Estimated by a model fitted to DFT

Fm-3m Pd(111) on Fm-3m ScS(100) by estimated r²SCAN+rVV10 -> work of separation W_sep 2.95 J/m²
thulium(0001) on a KErS2(10-11) substrate by estimated r²SCAN+rVV10 (remark: this method failed a lab check: work of separation) -> work of separation W_sep 1.48 J/m²
Pnma NiGe(011) on R-3m MgCN2(01-12) by estimated r²SCAN+rVV10 (remark: this method failed a lab check: work of separation) -> work of separation W_sep 0.53 J/m²
R-3m Cs2O(0001) on F-43m InP(111)B by estimated r²SCAN+rVV10 -> work of separation W_sep 0.82 J/m²